Approximate values from a learned model for real and hypothetical materials.

Compound; Theory; Remark; Result
Fm-3m ThN(111) on Im-3m W(110), fit 3; ML-r2SCAN+rVV10; this method failed a lab check; W_sep 3.9 J/m^2
melt-quenched amorphous boron hafnium silicon zirconium oxide (B0.49Hf0.27Si0.14Zr0.1O1.755); ML-r2SCAN with HSE06's shift; "a learned potential made the glass; this method failed a lab check"; estimated optical band gap Eg from the Tauc plot 5.9 eV